Estimated by a model fitted to DFT

* Pnma Ni2Si(100) on Cmcm SrSn(111): estimated r²SCAN+rVV10 work of separation per unit area 2.14 J m-2
* cubic HoTl (100) deposited on cubic Cu3Au (100): estimated r²SCAN+rVV10 work of separation per unit area 3.2 J m-2
* P-62m Pd2Si(10-10) on R-3m PdCoO2(0001): estimated r²SCAN+rVV10 work of separation per unit area 4.24 J m-2
* Ag(111) on TaN-ended TaN(10−11) (tungsten carbide structure): estimated r²SCAN+rVV10 (remark: this method has passed no lab check, and failed one on pairs that react) interface separation energy 2.07 J m-2